# Properties predicted by machine learning for real and hypothetical materials (not simulated directly)

[ML-r2SCAN with HSE06 band edges] Pb3GeO5 in P2_1, boron on the lead site, in the growth that favours it most (remark: further charges may be stable): formation energy for EF in the middle of the band gap = 1.46 eV
[ML-r2SCAN+rVV10 with HSE06 band edges] MnPt (001) (P4/mmm) contact to LiI (100) (Fm-3m) (remark: this method failed a lab check): electron barrier height = 2.64 eV
[ML-r2SCAN+rVV10 with HSE06 band edges] IrF3 (01-12) (R-3c)/Ba3P14 (010) (P2_1/c) heterojunction: valence band offset of IrF3 with respect to Ba3P14 = 0.15 eV
[ML-r2SCAN and HSE06] PtGaS in C2/m: ε∞ = 13.7
[ML-r²SCAN] Nb22Zn2Ga2Ag7Ru2 in R3m: shear modulus μ = 55 GPa
[an ML model of a dielectric-dependent hybrid+SOC] β-In0.25Ga1.75O3/β-Al0.25In0.25Ga1.5O3 on β-Al0.25In0.25Ga1.5O3(−201) (remark: this method failed a lab check): valence band offset of β-In0.25Ga1.75O3 with respect to β-Al0.25In0.25Ga1.5O3 = 0.00 eV
[ML-r²SCAN] Y2IrAgFe2 in P-6m2: estimated VBM–CBM gap = 0.00 eV
[ML-r²SCAN] Ba2Hf7O16 in R-3: high-frequency dielectric constant ε∞ (r2SCAN) = 4.36
[ML-r²SCAN] (103)-oriented FrPuSbO6 surface in Imma: ionization potential (IP) = 5.31 eV
[ML-r²SCAN] YMgCuIn in F-43m: estimated VBM–CBM gap = 0.00 eV
[ML-r²SCAN] CsMg3Al3Pb2O11 in P4mm: shear modulus μ = 49 GPa
[ML-r2SCAN+rVV10] non-crystalline WO3-doped HfO2 (20 mol% WO3) (remark: a learned potential made the glass): Young's modulus of elasticity = 111 GPa
[ML-r2SCAN+U] TlCo3Sb4 in P6_3mc, Co–Sb antisite pair, charge: 0: defect formation energy E_form of a closely spaced antisite pair = 3.11 eV
[ML-r2SCAN+rVV10] InGaP2 (100) (P-4m2) [zincblende (110)]/WTe2 (001) (Pmn2_1) (remark: this method failed a lab check): work of separation = 0.30 J/m2
[ML-HSE06 with spin-orbit coupling] LiSrScBr6 in P1: estimated VBM–CBM gap = 4.42 eV
[ML-r2SCAN+rVV10] non-crystalline Zr66S24Sb10 (remark: a learned potential made the glass): ρ = 6.23 g cm⁻³